Surrogate-model predictions

baddeleyite (zirconium dioxide), complex of a substitutional Cl impurity at the O site and a substitutional Nb impurity at the Zr site by ML-estimated hybrid DFT (HSE06) (remark: shallow levels aren't counted) -> transition level above valence band (-1/-2) 5.14 eV
3C-silicon carbide, complex of a substitutional Cl impurity at the C site and a substitutional Sc impurity at the C site by surrogate hybrid DFT (HSE06) (remark: shallow levels aren't counted) -> transition level above valence band (+1/0) 2.04 eV
theta-aluminum oxide (C2/m), complex of a substitutional As impurity at the Al site and a Cl interstitial by estimated hybrid DFT (HSE06) (remark: shallow levels aren't counted) -> transition level above valence band (+1/0) 3.6 eV
cuprite (copper(I) oxide), complex of a substitutional F impurity at the O site and a C interstitial by surrogate hybrid DFT (HSE06) (remark: shallow levels aren't counted) -> transition level above valence band (0/-1) 1.23 eV
Si (silicon), complex of Sc on a lattice site and the vacancy by ML-estimated hybrid DFT (HSE06) (remark: shallow levels aren't counted) -> transition level above valence band (+1/0) 0.17 eV
BN (boron nitride) (F-43m), complex of a substitutional Ga impurity at the B site and a missing N atom by surrogate hybrid DFT (HSE06) (remark: shallow levels aren't counted) -> transition level above valence band (+2/+1) 0.42 eV
GaAs (gallium(III) arsenide), complex of a substitutional B impurity at the Ga site and a Cl interstitial by surrogate hybrid DFT (HSE06) (remark: shallow levels aren't counted) -> transition level above valence band (+1/0) 0.71 eV
HfSiO4 (I41/amd), Zn on Hf's site next to interstitial F by surrogate hybrid DFT (HSE06) (remark: shallow levels aren't counted) -> transition level above valence band (0/-1) 0.88 eV
α-quartz silicon dioxide (P3221), complex of a substitutional S impurity at the O site and a Cr interstitial by surrogate hybrid DFT (HSE06) (remark: shallow levels aren't counted) -> transition level above valence band (0/-1) 7.11 eV
GaN (gallium(III) nitride), complex of a substitutional Na impurity at the Ga site and a Fe interstitial by ML-hybrid DFT (HSE06) (remark: shallow levels aren't counted) -> transition level above valence band (+2/+1) 0.2 eV
β-gallium(III) oxide (C2/m), complex of a substitutional Fe impurity at the Ga site and a substitutional Si impurity at the Ga site by ML-predicted hybrid DFT (HSE06) (remark: shallow levels aren't counted) -> transition level above valence band (+1/0) 3.34 eV
AlN (aluminum nitride), complex of a substitutional Ba impurity at the Al site and a substitutional C impurity at the Al site by surrogate hybrid DFT (HSE06) (remark: shallow levels aren't counted) -> transition level above valence band (+2/+1) 0.74 eV
Si2N2O (disilicon dinitride oxide) (Cmc21), complex of a substitutional Hf impurity at the Si site and a substitutional Zn impurity at the Si site by ML-estimated hybrid DFT (HSE06) (remark: shallow levels aren't counted) -> transition level above valence band (+1/0) 0.13 eV
HfZrO4 (HZO) (Pc), complex of a substitutional Cd impurity at the Zr site and a substitutional Ta impurity at the Hf site, an ordered alloy by ML-hybrid DFT (HSE06) (remark: shallow levels aren't counted) -> transition level above valence band (0/-1) 1 eV
InGaZnO4 (IGZO) (P2/m), complex of a substitutional B impurity at the In site and a substitutional Nb impurity at the Zn site, an ordered alloy by ML-predicted hybrid DFT (HSE06) (remark: shallow levels aren't counted) -> transition level above valence band (+3/+2) 2.23 eV
monoclinic hafnia, complex of a C interstitial and a Na interstitial by estimated hybrid DFT (HSE06) (remark: shallow levels aren't counted) -> transition level above valence band (-2/-3) 5.47 eV